Estimates, from a fitted model

# ML-estimated highest phonon frequency [cm^-1]
CeNi4Sb12 = 232
NaErCd3In6O14 = 640
Ba0.04Na0.96C = 1804
Co2F12K3Li3 = 594
Cr2O2H3 = 2049
DyCuH4BrO7 = 2437
AlNb4P4S17 = 636
Sb1.08Cr0.92Te3 = 217
Sr5P3BrS12 = 609
NdAuSi = 293
SmTeIrO6 = 729
In2Co3Se2 = 295
Cr3(AsO4)2 = 861
LaN6 = 2197
Ba2AuSi3 = 412
Ba3Sb2P2O13 = 1086
CaIr0.73Pd0.27O3 = 681
SnAs5Ru2Cl6O5 = 762
ErNbSi = 324
orthorhombic B2F2Nd2O5 (space group #55) = 1378
SbO4 = 1084
AgC2S = 1836
Er2Ir3As5 = 261
Sc1.8In0.2S3 = 381
NaIn(NH2)4 = 3327
BeP2Si = 613
PbBrCl = 204
PrIn3I12 = 189
hexagonal Hf3SiGe2 (space group #194) = 366
Mg0.22Ge0.78 = 276
GeSbSe = 281
cubic K6MnCl8 (space group #225) = 207